amorphous Hf60Si40 oxynitride with 27% N by ML-DFT (r2SCAN) (remark: a learned potential made the glass) -> low-frequency dielectric constant 14.1